| Compound | Symmetry | Functional | ρ × λ (best axis) [×10⁻¹⁶ Ω m²] |
|---|---|---|---|
| CaYMgAl₆Cu | R-3m | ML-r2SCAN meta-GGA | 15 |
| Ca3Al2In3 | Cmcm | ML-r2SCAN meta-GGA | 22 |
| Cr₂Ga₈Ir₅Ru₅ | Amm2 | ML-r2SCAN meta-GGA | 14 |
| NbTaGaC | P6₃mc | ML-r2SCAN meta-GGA | 10 |